ML estimates for materials that may not exist (not simulated directly):

With ML-r2SCAN+rVV10, we obtain for a-TaMgTeOx (Ta:Mg:Te = 57:31:12) (remark: a learned potential made the glass) a Young's modulus of 93 GPa.
With ML-r2SCAN with hybrid band edges, we obtain for Zr₀.₇La₀.₃O₁.₁₃N₀.₄₈/4H-SiC (remark: a learned potential made the glass; this method failed a lab check) a conduction band offset (CBO, the insulator relative to the semiconductor) of -0.16 eV.